Estimates, from a fitted model

For each compound: ML-estimated mean atomic volume [Å³]; ML-estimated Debye θ [K]
CeSn is 30.5 210
SrNi4B is 13.30 361
RbSr3LaHf3F22 is 14.86 274
HfAg2Ir0.3Sn0.7 is 18.41 204
AgC2Se2O6F6 is 14.29 200
Na2Ca2B5O11 is 11.20 497
Ca2AsBrO4 is 16.13 358
Sr(CoS)2 is 17.24 316
Sr8Al7 is 32.4 262
LaH2C6Br2F is 16.50 207
Na2CaH4(SeO5)2 is 11.70 367
Co2As3H3PbO9 is 12.44 312
monoclinic Zn2Au5 (C2/m, monoclinic) is 16.16 189
Li3TiNi2 is 14.20 324
Bi2P3S9 is 23.7 208
K2MoO3 is 17.28 314
triclinic SbH4Te6SeN2F3 (P-1, triclinic) is 19.93 177
Ti3Mo3H9Cl4O4 is 13.04 340
hexagonal NaSrP3O9 (P-6c2, hexagonal) is 13.28 445
AuNO2F4 is 13.97 160
ZnMn2P2Li2O10 is 10.45 526
YIO is 24.0 223
Rb3AgTeS9 is 27.9 181
Cs5Mn3Pb18 is 34.4 107
orthorhombic RbCuHfTe3 (Pnma, orthorhombic) is 30.0 154
Sr2PClO4 (Pbcm) is 15.96 380
K5SiP3 is 29.2 239
TbCr6Pb6 is 20.6 238
NaNdGa6Te3Se8 is 27.5 199
orthorhombic NdSeO4F (Pnma, orthorhombic) is 14.33 338
hexagonal Ba3EuSi2O9 (P63/mmc, hexagonal) is 15.30 360
Mg(GaH4)2 is 13.66 273